Approximate values from a learned model for known or invented materials (not calculations):

We ran ML-r²SCAN on the (110) surface of Fe36GaSi23 [Pmm2] and found that its E_surf is 1.91 J m-2.
We ran ML-r²SCAN on rhombohedral Cs6CuF12Mg2(11-20) surface [R3m] and found that its E_surf is 0.29 J m-2.